Approximate values: calculated results with some random noise added.

For V_N-C_Ga in wurtzite GaN (P6_3mc, #186) (remark: C_Ga–v_N can rearrange into a lower defect), the metastable transition level below conduction band (+3/+2) at the approximate HSE level of theory is 2.0 eV.
We report the approximate HSE metastable transition level below conduction band (-2/-3) for Si_Hf-Mg_Hf in ZrHfO4 (Pc, #7, alloy with ordered site occupancy) as about 0.09 eV.
Our approximate HSE estimate of the metastable transition level below conduction band (-1/-2) for Mg_Hf-Ba_Hf in monoclinic HfO2 (P2_1/c, #14) (remark: the host may rearrange around Ba_Hf–Mg_Hf(-2)) is about 4.4 eV.
Our approximate HSE estimate of the metastable transition level below conduction band (-1/-2) for N_O-Ca_Zr in monoclinic ZrO2 (remark: Ca_Zr–N_O(-1) has rearranged away from the named sites; the host may rearrange around Ca_Zr–N_O(-1)) is 2.66 eV.
As for O_i-Hf_La in A-type La2O3, the metastable transition level below conduction band (+1/0) with approximate HSE comes out at about 3.01 eV.
Evaluating the metastable transition level below conduction band (0/-1) for H_i-Zr_La in hexagonal La2O3 (P-3m1, #164) with approximate HSE gives -0.02 eV.
The approximate HSE prediction for the metastable transition level below conduction band (-1/-2) of V_Si in sinoite (Si2N2O) (remark: the host may rearrange around v_Si(-2); v_Si can rearrange into a lower defect) is about 4.8 eV.
Modelling Si_N-C_N in beta-Si3N4 (P6_3/m, #176) (remark: the host may rearrange around C_N–Si_N(+2)) with approximate HSE, one finds that the metastable transition level below conduction band (+3/+2) is 5.7 eV.
Question: For N_i-Si_C in 4H-SiC (remark: Si_C–N_i(0) is lower with its parts further apart; Si_C–N_i can rearrange into a lower defect), what is the metastable transition level below conduction band (0/-1) in approximate HSE? Answer: about 0.5 eV.
If approximate HSE is used for N_O in cubic Y2O3, the resulting metastable transition level below conduction band (+1/0) is about 3.9 eV.
Within approximate HSE, the metastable transition level below conduction band (+5/+4) for Y_Zr-C_O in ZrHfO4 (Pc, #7, alloy with ordered site occupancy) (remark: C_O–Y_Zr(+5) has rearranged away from the named sites; C_O–Y_Zr(+5) may not be converged) comes to about 2.63 eV.
What does approximate HSE give for the metastable transition level below conduction band (+1/0) of Y_La-F_O in A-type La2O3? 0.11 eV.
Note on V_O-N_O in anatase (TiO2) (remark: a level of N_O–v_O may be missing): metastable transition level below conduction band (+3/+2) with approximate HSE is about 2.29 eV.
Within the approximate HSE approximation, the metastable transition level below conduction band (+3/+2) for V_Ga-C_N in wurtzite GaN (remark: C_N–v_Ga(+2) can rearrange into a lower defect; C_N–v_Ga can rearrange into a lower defect) takes the value about 2.5 eV.
For reference, the approximate HSE metastable transition level below conduction band (+1/0) for N on O's site next to interstitial Ga in beta-Ga2O3 (C2/m) is about 0.0 eV.
